1. CaZnSb [I41md]: ML-HSE06 hybrid DFT estimated band-gap energy 0.00 eV
2. hexagonal Li₃As (lithium arsenide) [P6₃/mmc]: ML-HSE06+D3 estimated band-gap energy 1.25 eV
3. Ca3Ta4Nb2N9 [Pnma]: ML-HSE06 hybrid DFT estimated band-gap energy 0.00 eV
4. tetragonal BiSbOS₂ [P4/nmm]: ML-HSE06 hybrid DFT estimated band-gap energy 0.47 eV
5. PbCoTiO6 [P312]: ML-HSE06 hybrid DFT estimated band-gap energy 1.93 eV
6. Na2SbAsO6 [R3]: ML-HSE06 hybrid DFT estimated band-gap energy 4.96 eV
7. tetragonal LaGaP₂ [I-42d]: ML-HSE06+D3 estimated band-gap energy 0.57 eV
8. triclinic Cd₇PdCr₈O₃₂ [P1]: ML-G0W0 with spin-orbit coupling estimated band-gap energy 2.74 eV
9. monoclinic Sm₄AlBiS₉ [P2₁]: ML-HSE06 hybrid DFT (remark: 4f levels left out) estimated band-gap energy 2.71 eV
10. trigonal Sb₂SiSe₅ [P-3m1]: ML-HSE06 hybrid DFT estimated band-gap energy 0.00 eV
11. monoclinic Ra₂GaGeP [P2₁/m]: ML-HSE06 hybrid DFT estimated band-gap energy 0.23 eV
12. monoclinic BaTiCu₂SiO₇ [P2₁/m]: ML-DD-RSH-CAM estimated band-gap energy 5.11 eV